Machine-learning estimates, not calculations

tetragonal K2PdCl4 (100) with an orthorhombic SrCaSi (001) overlayer by ML-predicted r2SCAN+rVV10 -> work of separation 1.06 J/m²
β-YF3-structured YF3 (010) with an AgMg (110) overlayer by ML-predicted r2SCAN+rVV10 (remark: this method failed a lab check: a work of adhesion's change between two substrates) -> work of separation 0.37 J/m²
wurtzite-stannite Cu2HgSiS4 (010) with a wurtzite-stannite Cu2ZnSiS4 (010) overlayer by ML-predicted r2SCAN+rVV10 -> work of separation 0.71 J/m²
Pm-3m ScPd3(100) on Cmmm BiTi8O7(010) by ML-predicted r2SCAN+rVV10 -> work of separation 2.62 J/m²
rhombohedral SnSb2Te4 (0001) with a D88 Ti5Si3 (0001) overlayer by ML-predicted r2SCAN+rVV10 (remark: this method failed a lab check: work of separation) -> work of separation 2.16 J/m²
P4/mbm V3B2(100) on Fddd TiSi2(010) by ML-predicted r2SCAN+rVV10 -> work of separation 4.58 J/m²
orthorhombic InS (100) with an orthorhombic Pd3Te2 (010) overlayer by ML-predicted r2SCAN+rVV10 (remark: this method failed a lab check: work of separation) -> work of separation 0.68 J/m²
orthorhombic NiSi (011) with a tetragonal Nb3B2 (100) overlayer by ML-predicted r2SCAN+rVV10 -> work of separation 4.41 J/m²
Pm-3m ScRh3(100) on Fm-3m Na2S(111) by ML-predicted r2SCAN+rVV10 (remark: this method failed a lab check: work of separation) -> work of separation 0.82 J/m²
orthorhombic Nb2B3 (111) with an α-Ta (100) overlayer by ML-predicted r2SCAN+rVV10 -> work of separation 4.44 J/m²
orthorhombic Na2PtO2 (011) with a rhombohedral Al2O3 (01-12) overlayer by ML-predicted r2SCAN+rVV10 -> work of separation 0.67 J/m²
α-Al (100) with a hexagonal NbB2 (10-11) overlayer by ML-predicted r2SCAN+rVV10 -> work of separation 2.39 J/m²